Estimated by a model fitted to DFT

P63/mmc ZrNi3(0001) on P6/mmm SrPd5(11-21) by surrogate r²SCAN+rVV10 → interfacial work of separation 3.37 J m-2
Pa-3 PdAs2(100) on F-43m TiCoSb(100) by surrogate r²SCAN+rVV10 (remark: this method failed a lab check: work of separation) → interfacial work of separation 2.56 J m-2
Zr5Ge3(10-10) [P63/mcm] covered by LaBi(100) [Fm-3m] by surrogate r²SCAN+rVV10 → interfacial work of separation 2.02 J m-2
P-62m Pd2Ge(10-10) on Fm-3m LaSe(100) by surrogate r²SCAN+rVV10 → interfacial work of separation 2.09 J m-2
SrMoO4(101) [I41/a] covered by MoP2(010) [Cmc21] by surrogate r²SCAN+rVV10 (remark: this method failed a lab check: work of separation) → interfacial work of separation 0.35 J m-2
film of Cr(110) on HfO2(100) (polar orthorhombic hafnia type) by surrogate r²SCAN+rVV10 (remark: this method failed a lab check: a work of adhesion's change between two substrates) → interfacial work of separation 2.21 J m-2
Pd(100) [Fm-3m] covered by IrGe(001) [Pnma] by surrogate r²SCAN+rVV10 → interfacial work of separation 3.56 J m-2
P6322 Ni3N(11-21) on P42/nmc HfO2(100) by surrogate r²SCAN+rVV10 (remark: this method failed a lab check: work of separation) → interfacial work of separation 1.58 J m-2
InAs(110) [F-43m] covered by Ti2GaC(10-10) [P63/mmc] by surrogate r²SCAN+rVV10 (remark: this method failed a lab check: work of separation) → interfacial work of separation 1.23 J m-2
ZnGeP2(110) [I-42d] covered by TiW(110) [Fd-3m] [bcc (110)] by surrogate r²SCAN+rVV10 (remark: this method failed a lab check: work of separation) → interfacial work of separation 3.19 J m-2
TiRu(110) [Pm-3m] covered by Gd2BiO2(101) [I4/mmm] by surrogate r²SCAN+rVV10 → interfacial work of separation 2.36 J m-2
CuAl2(101) [I4/mcm] covered by Ti2O(10-10) [P-3m1] by surrogate r²SCAN+rVV10 → interfacial work of separation 3.52 J m-2
P63/mmc Co(0001) on P-4m2 InGaSb2(100) [zincblende (110)] by surrogate r²SCAN+rVV10 (remark: this method failed a lab check: work of separation) → interfacial work of separation 1.95 J m-2
Cu3TaSe4(100) [P-43m] covered by FeP2(101) [Pnnm] by surrogate r²SCAN+rVV10 → interfacial work of separation 1.08 J m-2
YMg(100) [Pm-3m] covered by SrHg(110) [Pm-3m] by surrogate r²SCAN+rVV10 → interfacial work of separation 1.49 J m-2
Pm-3m LuMg(111) on Fm-3m PaN(111) by surrogate r²SCAN+rVV10 → interfacial work of separation 2.4 J m-2
MgWO4(11-1) [P2/c] covered by ThIr5(11-21) [P6/mmm] by surrogate r²SCAN+rVV10 (remark: this method failed a lab check: work of separation) → interfacial work of separation 1.35 J m-2
CaF2(111) [Fm-3m] covered by MgTiO3(0001) [R-3] by surrogate r²SCAN+rVV10 → interfacial work of separation 0.63 J m-2
AuSn4(001) [Ccce] covered by Rh(111) [Fm-3m] by surrogate r²SCAN+rVV10 → interfacial work of separation 2.68 J m-2
Ir(100) [Fm-3m] covered by Th(110) [Fm-3m] by surrogate r²SCAN+rVV10 → interfacial work of separation 5.03 J m-2
film of Ga(010) on rock salt-structured NbN(110) by surrogate r²SCAN+rVV10 (remark: this method has passed no lab check, and failed one on pairs that react) → interfacial work of separation 2.56 J m-2
Pnma SrRuO3(010) on Fd-3m Ge(100) by surrogate r²SCAN+rVV10 (remark: this method failed a lab check: work of separation) → interfacial work of separation 2.16 J m-2
film of Pt3Sn(111) on anti-anatase-structured Mo2N(001) by surrogate r²SCAN+rVV10 (remark: this method has passed no lab check, and failed one on pairs that react) → interfacial work of separation 3.18 J m-2
Ta(100) [Im-3m] covered by TmIn3(111) [Pm-3m] by surrogate r²SCAN+rVV10 → interfacial work of separation 2.84 J m-2